Surrogate-model predictions for possibly hypothetical materials (not simulated directly):

ML-r²SCAN run on rhombohedral Rh6Pd5In5Sc3Mg [R3m] finished: plasmonic figure of merit −ε′/ε″ at 633 nm = 0.1
ML-r²SCAN run on cubic AuFeZrAg [F-43m] finished: plasmonic figure of merit −ε′/ε″ at 633 nm = 0.1
ML-r²SCAN run on Ta5Nb5Fe2 [C2/m] finished: plasmonic figure of merit −ε′/ε″ at 633 nm = 0.3
ML-r²SCAN run on orthorhombic InCu2Ba2 [Cmmm] finished: plasmonic figure of merit −ε′/ε″ at 633 nm = 0.4
ML-r²SCAN run on tetragonal Sc2ThLaGe2 [P4/mmm] finished: plasmonic figure of merit −ε′/ε″ at 633 nm = 0.0
ML-r²SCAN run on rhombohedral Ru7Ti6Mg [R-3] finished: plasmonic figure of merit −ε′/ε″ at 633 nm = 0.0
ML-r2SCAN+rVV10 run on tetragonal Ca2Ge2Sb [P4/mbm] finished: plasmonic figure of merit −ε′/ε″ at 633 nm = 0.1
ML-r²SCAN run on orthorhombic Cu2RuNb6 [Immm] finished: plasmonic figure of merit −ε′/ε″ at 633 nm = 0.2
ML-r²SCAN run on trigonal InSc4SiGe2 [P-3] finished: plasmonic figure of merit −ε′/ε″ at 633 nm = 0.0
ML-r²SCAN run on Ta2Au3GaSn4 [P-4m2] finished: plasmonic figure of merit −ε′/ε″ at 633 nm = 0.0
ML-r²SCAN run on tetragonal InCu7 [I4/mmm] finished: plasmonic figure of merit −ε′/ε″ at 633 nm = 2.9
ML-r²SCAN run on Mn3Zn5 [P-6c2] finished: plasmonic figure of merit −ε′/ε″ at 633 nm = 0.3
ML-r²SCAN run on tetragonal Zn4CaSi3 [P4/mmm] finished: plasmonic figure of merit −ε′/ε″ at 633 nm = 0.0
ML-r²SCAN run on CoFe6Zn5 [Cmmm] finished: plasmonic figure of merit −ε′/ε″ at 633 nm = 0.4
ML-r²SCAN run on Mo2P [I4/mmm] finished: plasmonic figure of merit −ε′/ε″ at 633 nm = 0.0
ML-r²SCAN run on Zn13Ag3Sn13Rh3 [Amm2] finished: plasmonic figure of merit −ε′/ε″ at 633 nm = 0.4